ML-r2SCAN gives the (112) surface plane of tetragonal Ca5Zn3GeTePt2 (I4/mcm) a work function of 2.75 eV. ML-r2SCAN predicts that the (110) surface of ScMn (Pm-3m) has a work function of 3.69 eV. ML-r2SCAN gives the (110) surface plane of orthorhombic Ca-Au-Zn compound CaAu7Zn5 (Imm2) a work function of 4.34 eV. ML-r2SCAN predicts that the (010) surface of NaSiIr (Imma) has a work function of 3.11 eV.